Estimates, from a fitted model

Columns: ML-estimated compression modulus [GPa]; ML-estimated ΔH_f [eV/atom]; ML-estimated Debye temperature Θ_D [kelvin]; ML-estimated shear modulus [GPa]; ML-estimated average atomic volume [Å³/atom]
HoAsRh = 127 -1.2 260 55 18.30
As1 P1 Tl1 Tm1 = 66 -0.75 210 32.4 23.9
Cr2 O12 Si3 Sr3 = 146 -3.1 610 83 11.79
Dy2 Ge2 In3 O34 Ta9 = 195 -2.9 410 68 12.12
SrS2O7 (strontium pyrosulfate) = 28.9 -2.1 290 13.7 14.91
Au0.17Pd0.83Te2 (gold palladium telluride) = 63 -0.27 210 26.1 24.4
Sm2SrGa2Te7 (samarium strontium gallium telluride) = 35.6 -1.2 180 18.2 32.1
Li1.8Na0.2Cu0.925Fe0.05O2 = 81 -1.6 480 40.8 9.96
NiSnO3 (nickel(II) stannate) = 185 -1.7 510 83 10.93
Ir3 P5 = 233 -0.78 470 142 15.00
Sr5Sn3O = 43.8 -1.2 220 25.3 30.7
SrGa2Au3 = 86 -0.51 200 29.1 20.1
CsCu2Br5 (cesium copper bromide) (space group I4/mcm) = 11.8 -0.9 120 6.1 30.7
As12 Ba1 Co4 (space group Im-3) = 115 -0.37 370 77 17.71
Sr-Nb-Rh compound SrNb0.2Rh1.8 = 119 -0.33 240 40.6 19.02
InGa3S6 (indium gallium sulfide) = 41.7 -0.9 280 22.0 22.4
Te2Mo0.87W0.13 = 37.5 -0.29 200 28.0 25.0
Te4Au2O11 = 65 -0.9 270 35.4 13.90
Ge1 Mo6 S8 = 85 -0.71 300 34.6 18.03
K-Cr compound KCr2 = 29.2 0.33 220 13.3 25.0
Mn0.86Ni0.14MgGe = 72 -0.29 360 43.8 16.84
Mg2FeF6 (magnesium iron fluoride) = 99 -3.4 560 47.6 11.36
Zn4N (zinc nitride) = 82 0.09 290 38.0 14.24
Tb-Cu-Mo compound TbCu4Mo (space group F-43m) = 130 -0.07 290 47.6 14.94